* GaP1−xSbx (x = 0.75)/GaAs heterojunction, coherently strained to (001)-oriented GaAs: ML-HSE06+SOC (remark: this method failed a lab check) electron barrier from the first layer into the second -0.2 eV
* InAs1−xPx (x = 0.8125)/InAs heterojunction, coherently strained to (001)-oriented In0.8125Ga0.1875As: ML-HSE06+SOC (remark: this method failed a lab check) electron barrier from the first layer into the second -0.4 eV
* InxAl1−xP (x = 0.875)/Al0.9375Ga0.0625As0.9375Sb0.0625 heterojunction, coherently strained to (110)-oriented GaAs: ML-HSE06+SOC (remark: this method failed a lab check) electron barrier from the first layer into the second 0.1 eV
* In0.625Ga0.375As0.5625P0.4375/InAs heterojunction, coherently strained to (001)-oriented InAs: ML-HSE06+SOC (remark: this method failed a lab check) electron barrier from the first layer into the second -0.2 eV